{"formula": "BeF4KNa", "sg": "P21/m, monoclinic", "xc": "ML-r2SCAN", "effective mass of holes [m_e]": 7.0}
{"formula": "2L-NbOsTe4", "xc": "ML-r2SCAN+rVV10", "remark": "this method failed a lab check", "work of adhesion [J m-2]": 0.374}
{"formula": "Im-3m Mo(110) on P2/c ScTaO4(010)", "xc": "ML-r2SCAN+rVV10", "remark": "this method failed a lab check", "interfacial work of separation [J m-2]": 1.60}
{"formula": "non-crystalline BaO–B2O3–Na2O–Nb2O5 (75.8 mol% BaO, 13.7 mol% B2O3, 6.8 mol% Na2O, 3.7 mol% Nb2O5)", "xc": "ML-r2SCAN+rVV10", "remark": "a learned potential made the glass", "E [GPa]": 40.2}
{"formula": "β-Al0.25In0.25Ga1.5O3/β-Al1.5Ga0.5O3 on β-Ga2O3(010)", "xc": "an ML model of a dielectric-dependent hybrid + SOC", "remark": "this method failed a lab check", "Ec(second layer) - Ec(first layer) [eV]": 1.47}
{"formula": "P-AuBr (001)/tetragonal SnO2 (100) junction", "xc": "ML-r2SCAN+rVV10", "remark": "this method failed a lab check", "interfacial work of separation [J m-2]": 0.23}
{"formula": "PbFCl-type NdSF (001)/cubic Ge (110) heterostructure", "xc": "ML-r2SCAN+rVV10 with HSE06 band edges", "remark": "4f levels left out", "Ev(film) - Ev(substrate) [eV]": -2.45}
{"formula": "tetragonal Sn (110) on top of trigonal Se (10-10)", "xc": "ML-r2SCAN+rVV10 with HSE06 band edges", "remark": "this method failed a lab check", "n-type SBH [eV]": 0.87}
{"formula": "Fe", "sg": "Im-3m, cubic", "case": "dilute Pd dopant", "xc": "ML-r2SCAN", "solution enthalpy referenced to the pure solute element [eV]": 0.53}
{"formula": "Cr2O8Sn", "sg": "C2/m, monoclinic", "case": "at 300 K", "xc": "ML-r2SCAN+rVV10", "κL (isotopically pure) [W/m·K]": 2.63}
{"formula": "orthorhombic PdSi (101) on top of rhombohedral KBrO3 (11-20)", "xc": "ML-r2SCAN+rVV10 with HSE06 band edges", "remark": "this method failed a lab check", "n-type SBH [eV]": 1.59}
{"formula": "a-SiO2 covered by Zr3Si", "xc": "ML-r2SCAN", "remark": "a learned potential made the glass; this method failed a lab check", "eWF [eV]": 3.70}
{"formula": "SrCa2Pb3S6", "sg": "P4/mmm", "xc": "ML-r2SCAN+rVV10", "G [GPa]": 35.5}
{"formula": "Co8Cu8Se32SiSn8Zn7", "sg": "P1, triclinic", "xc": "ML-r2SCAN+rVV10", "bulk modulus B [GPa]": 60}
{"formula": "a-HfO2 covered by Os3Ni", "xc": "ML-r2SCAN", "remark": "a learned potential made the glass; this method failed a lab check", "eWF [eV]": 4.39}
{"formula": "SrAu2SnS4", "sg": "C2221", "case": "Ga on Sr's site", "xc": "an ML model of the study of a defect (r2SCAN+rVV10, against HSE06's band edges)", "remark": "further charges may be stable", "mid-gap defect formation energy in the most favourable chemical-potential limit [eV]": 1.91}